Estimates for ideal, clean interfaces

{"compound": "orthorhombic W₂C(010) grown on tetragonal CuAlSe₂(101)", "method": "surrogate r2SCAN+rVV10", "remark": "this method failed a lab check: work of separation", "ideal work of separation (W_sep) [J/m^2]": 2.57}
{"compound": "orthorhombic Zn₂SnO₄(001) [spinel (100)] grown on cubic TiPtGe(110)", "method": "surrogate r2SCAN+rVV10", "ideal work of separation (W_sep) [J/m^2]": 2.61}
{"compound": "Na(110) in contact with PbO(001) (litharge structure)", "method": "surrogate r2SCAN+rVV10", "remark": "this method failed a lab check: a work of adhesion's change between two substrates", "separation work [J/m^2]": 0.31}
{"compound": "cubic Ta(111) grown on tetragonal SnO₂(100)", "method": "surrogate r2SCAN+rVV10", "remark": "this method failed a lab check: work of separation", "ideal work of separation (W_sep) [J/m^2]": 4.21}
{"compound": "Ce(111) in contact with C-terminated Ti₃AlC(001) (antiperovskite structure)", "method": "surrogate r2SCAN+rVV10", "remark": "this method has passed no lab check, and failed one on pairs that react", "separation work [J/m^2]": 2.72}
{"compound": "tetragonal Hf₃Te₂(001) grown on orthorhombic CaTiO₃(001)", "method": "surrogate r2SCAN+rVV10", "remark": "this method failed a lab check: work of separation", "ideal work of separation (W_sep) [J/m^2]": 0.37}
{"compound": "hexagonal AlB₂(0001) grown on hexagonal Be(0001)", "method": "surrogate r2SCAN+rVV10", "ideal work of separation (W_sep) [J/m^2]": 2.75}
{"compound": "hexagonal Mo₂GaC(101̄2) grown on cubic ThP(100)", "method": "surrogate r2SCAN+rVV10", "ideal work of separation (W_sep) [J/m^2]": 2.11}
{"compound": "rhombohedral MoB₂(101̄1) grown on tetragonal YB₄(100)", "method": "surrogate r2SCAN+rVV10", "ideal work of separation (W_sep) [J/m^2]": 3.68}
{"compound": "cubic HfC(100) grown on tetragonal BaSe₃(001)", "method": "surrogate r2SCAN+rVV10", "remark": "this method failed a lab check: work of separation", "ideal work of separation (W_sep) [J/m^2]": 1.04}
{"compound": "cubic InP(110) grown on tetragonal K₂MgH₄(001)", "method": "surrogate r2SCAN+rVV10", "ideal work of separation (W_sep) [J/m^2]": 0.43}
{"compound": "hexagonal Ti(0001) grown on orthorhombic Pb₂OClF(010)", "method": "surrogate r2SCAN+rVV10", "remark": "this method failed a lab check: work of separation", "ideal work of separation (W_sep) [J/m^2]": 1.2}
{"compound": "tetragonal TiAl(101) grown on tetragonal CuAl₂(110)", "method": "surrogate r2SCAN+rVV10", "ideal work of separation (W_sep) [J/m^2]": 3.14}
{"compound": "hexagonal Ru₇B₃(0001) grown on rhombohedral Bi₂Te₂Se(0001)", "method": "surrogate r2SCAN+rVV10", "remark": "this method failed a lab check: work of separation", "ideal work of separation (W_sep) [J/m^2]": 2.37}
{"compound": "monoclinic Pt₃Si(101̄) grown on tetragonal Cr₅B₃(101)", "method": "surrogate r2SCAN+rVV10", "ideal work of separation (W_sep) [J/m^2]": 4.32}
{"compound": "hexagonal BaAg₅(0001) grown on rhombohedral AlF₃(101̄1)", "method": "surrogate r2SCAN+rVV10", "remark": "this method failed a lab check: work of separation", "ideal work of separation (W_sep) [J/m^2]": 0.67}
{"compound": "Hf(0001) in contact with WSi₂(101) (molybdenum disilicide structure)", "method": "surrogate r2SCAN+rVV10", "remark": "this method has passed no lab check, and failed one on pairs that react", "separation work [J/m^2]": 4.21}
{"compound": "orthorhombic Sr₃SiO(010) grown on orthorhombic CaPtO₃(110)", "method": "surrogate r2SCAN+rVV10", "ideal work of separation (W_sep) [J/m^2]": 3.34}
{"compound": "cubic ThGe(100) grown on tetragonal In(001)", "method": "surrogate r2SCAN+rVV10", "ideal work of separation (W_sep) [J/m^2]": 1.27}
{"compound": "P-6m2 LiPd(0001) on P63/mmc Ti2AlC(0001)", "method": "surrogate r2SCAN+rVV10", "ideal work of separation (W_sep) [J/m^2]": 4.38}
{"compound": "I4/mmm SrGa4(103) on C2/m TaSb2(20-1)", "method": "surrogate r2SCAN+rVV10", "ideal work of separation (W_sep) [J/m^2]": 1.32}
{"compound": "cubic MgAg(110) grown on cubic SrHg(100)", "method": "surrogate r2SCAN+rVV10", "ideal work of separation (W_sep) [J/m^2]": 1.55}
{"compound": "hexagonal WN(0001) grown on rhombohedral CaPdF₆(112̄0)", "method": "surrogate r2SCAN+rVV10", "remark": "this method failed a lab check: work of separation", "ideal work of separation (W_sep) [J/m^2]": 3.24}
{"compound": "Fm-3m ThSe(100) on Fm-3m Co2FeAl(100)", "method": "surrogate r2SCAN+rVV10", "ideal work of separation (W_sep) [J/m^2]": 3.44}